Task: estimate the ML-HSE06 result for triclinic SrY7Mg5Nb3O24 (P1, triclinic) (remark: without LO-TO splitting).
Answer: highest-frequency Γ mode without LO–TO splitting 774 cm⁻¹

Task: estimate the ML model of a dielectric-dependent hybrid with spin–orbit coupling result for β-Al0.5In0.25Ga1.25O3/β-Al1.25Ga0.75O3 on β-Al1.5In0.5O3(−201) (remark: this method failed a lab check).
Answer: conduction-band edge of β-Al1.25Ga0.75O3 above that of β-Al0.5In0.25Ga1.25O3 0.72 eV

Task: estimate the ML-HSE06 with spin–orbit coupling result for the In0.1875Ga0.8125As0.25Sb0.75/InxGa1−xSb (x = 0.5) heterojunction, pseudomorphic on InSb(001) (remark: this method failed a lab check).
Answer: conduction-band edge of In0.5Ga0.5Sb above that of In0.1875Ga0.8125As0.25Sb0.75 0.30 eV

Task: estimate the ML-r2SCAN result for Na4Li(CN2)2(N3) (P213) (remark: without LO-TO splitting).
Answer: highest-frequency Γ mode without LO–TO splitting 2022 cm⁻¹